{"compound": "As2 Ba7 Ce3 P12 Pa3 Sb1", "space_group": "P-6m2", "method": "ML-r2SCAN+rVV10", "binding energy per atom relative to free atoms (SOC included) [eV per atom]": 4.94}
{"compound": "Ge2 Na6 Te7", "space_group": "C2/c", "method": "ML-r²SCAN", "binding energy per atom relative to free atoms (SOC included) [eV per atom]": 2.57}
{"compound": "ytterbium scandium sulfide (YbScS3)", "space_group": "Cmcm", "method": "ML-r²SCAN", "binding energy per atom relative to free atoms (SOC included) [eV per atom]": 5.11}
{"compound": "Cu3 Ga4 Sb3 Te9", "space_group": "C2/m", "method": "ML-r2SCAN+rVV10", "binding energy per atom relative to free atoms (SOC included) [eV per atom]": 2.98}
{"compound": "NiRhCaPt intermetallic", "space_group": "P4mm", "method": "ML-r²SCAN", "binding energy per atom relative to free atoms (SOC included) [eV per atom]": 4.65}
{"compound": "LaPd9In2 intermetallic", "space_group": "R-3m", "method": "ML-r²SCAN", "binding energy per atom relative to free atoms (SOC included) [eV per atom]": 4.28}
{"compound": "Fe1 Hf2 Li1 Mo4 S12", "space_group": "P6/mmm", "method": "ML-r²SCAN", "binding energy per atom relative to free atoms (SOC included) [eV per atom]": 4.96}
{"compound": "V2Ru3Pd3 intermetallic", "space_group": "Pmmm", "method": "ML-r²SCAN", "binding energy per atom relative to free atoms (SOC included) [eV per atom]": 5.13}
{"compound": "Sc3Ir8In intermetallic", "space_group": "R3m", "method": "ML-r²SCAN", "binding energy per atom relative to free atoms (SOC included) [eV per atom]": 6.10}
{"compound": "CaTiIr", "space_group": "P4/nmm", "method": "ML-r²SCAN", "binding energy per atom relative to free atoms (SOC included) [eV per atom]": 5.04}
{"compound": "NbWNi14 intermetallic", "space_group": "P4/mmm", "method": "ML-r²SCAN", "binding energy per atom relative to free atoms (SOC included) [eV per atom]": 4.91}
{"compound": "barium rubidium oxide (Ba6Rb2O)", "space_group": "P21/c", "method": "ML-r²SCAN", "binding energy per atom relative to free atoms (SOC included) [eV per atom]": 2.48}
{"compound": "Pd3 Rh1 Sb4", "space_group": "R-3m", "method": "ML-r²SCAN", "binding energy per atom relative to free atoms (SOC included) [eV per atom]": 3.82}
{"compound": "strontium gold tin fluoride (SrAuSnF7)", "space_group": "Cmme", "method": "ML-r²SCAN", "binding energy per atom relative to free atoms (SOC included) [eV per atom]": 4.18}
{"compound": "BaPt4Bi intermetallic", "space_group": "F-43m", "method": "ML-r²SCAN", "binding energy per atom relative to free atoms (SOC included) [eV per atom]": 4.49}
{"compound": "Hf3Co3SiNi5As4", "space_group": "P4mm", "method": "ML-r²SCAN", "binding energy per atom relative to free atoms (SOC included) [eV per atom]": 5.07}
{"compound": "Ir3 Ni3 Sc2 Si4", "space_group": "R-3m", "method": "ML-r²SCAN", "binding energy per atom relative to free atoms (SOC included) [eV per atom]": 5.80}
{"compound": "lithium thallium bismuth chloride (LiTlBiCl5)", "space_group": "C2/c", "method": "ML-r2SCAN+rVV10", "binding energy per atom relative to free atoms (SOC included) [eV per atom]": 2.81}
{"compound": "LiHg3 intermetallic", "space_group": "P63/mmc", "method": "ML-r²SCAN", "binding energy per atom relative to free atoms (SOC included) [eV per atom]": 1.68}
{"compound": "La2TiPd3Sn4", "space_group": "P-4m2", "method": "ML-r²SCAN", "binding energy per atom relative to free atoms (SOC included) [eV per atom]": 4.47}
{"compound": "V12Rh36B", "space_group": "P-31m", "method": "ML-r²SCAN", "binding energy per atom relative to free atoms (SOC included) [eV per atom]": 5.56}
{"compound": "cesium rhodium neptunium chloride (Cs4RhNpCl12)", "space_group": "Pmmm", "method": "ML-r2SCAN+rVV10", "binding energy per atom relative to free atoms (SOC included) [eV per atom]": 3.51}
{"compound": "NbGa2Pt8", "space_group": "C2/m", "method": "ML-r²SCAN", "binding energy per atom relative to free atoms (SOC included) [eV per atom]": 5.36}
{"compound": "Zn2YTaO6", "space_group": "C2/m", "method": "ML-r²SCAN", "binding energy per atom relative to free atoms (SOC included) [eV per atom]": 5.86}